Predictions of a model fitted to DFT for real and hypothetical materials

According to ML-r²SCAN, PNiAg (Pnma, orthorhombic) has an intrinsic resistivity at 300 K of 31 μΩ·cm.